Estimates, from a fitted model

# ML-estimated low-frequency dielectric constant; ML-estimated enthalpy of formation from the elements [eV/atom]
Cd7O12Pb = 15.3, -1.05
EuS4Ta (C2/c) = 16.4, -1.54
K2Tm3As5Se16 = 14.9, -0.81
Tm4Ba3Te8S = 14.6, -1.82
NbLaSr2O6 = 32.7, -3.34
Al2Te3H6O12 = 9.1, -1.59
TaNi2Ag3O6 = 14.5, -1.39
NdMn4B3O10 = 12.0, -2.60